In0.3125Ga0.6875As/In0.1875Al0.8125As0.25Sb0.75 heterojunction grown on In0.125Ga0.875As(001) by ML-HSE06 with spin–orbit coupling (remark: this method failed a lab check) => Ec(second layer) - Ec(first layer) 0.45 eV
In0.8125Al0.1875As/In0.1875Al0.8125As0.125Sb0.875 on InAs(001) by ML-HSE06 with spin–orbit coupling (remark: this method failed a lab check) => Ec(second layer) - Ec(first layer) 1.14 eV
Al0.3125Ga0.6875As/In0.3125Al0.125Ga0.5625As0.625P0.375 heterojunction grown on GaAs(001) by ML-HSE06 with spin–orbit coupling (remark: this method failed a lab check) => Ec(second layer) - Ec(first layer) -0.19 eV
In0.0625Ga0.9375N/AlN heterojunction grown on ZnO(10−10) by ML-HSE06 with spin–orbit coupling (remark: this method failed a lab check) => Ec(second layer) - Ec(first layer) 1.32 eV
In0.375Ga0.625As0.8125Sb0.1875/Hg0.25Mg0.75S heterojunction grown on ZnTe(001) by ML-HSE06 with spin–orbit coupling (remark: this method failed a lab check) => Ec(second layer) - Ec(first layer) 0.52 eV
In0.625Ga0.375As0.9375P0.0625/Hg0.625Cd0.1875Mg0.1875S0.875Se0.125 heterojunction grown on Al0.5Ga0.5As(110) by ML-HSE06 with spin–orbit coupling (remark: this method failed a lab check) => Ec(second layer) - Ec(first layer) -0.52 eV
Si0.09375Ge0.90625/Si0.875Ge0.09375Sn0.03125 heterojunction grown on Ge(110) by ML-HSE06 with spin–orbit coupling (remark: this method failed a lab check) => Ec(second layer) - Ec(first layer) -0.35 eV
ZnTe/Zn0.9375Cd0.0625Te on In0.375Al0.4375Ga0.1875Sb(001) by ML-HSE06 with spin–orbit coupling (remark: this method failed a lab check) => Ec(second layer) - Ec(first layer) -0.05 eV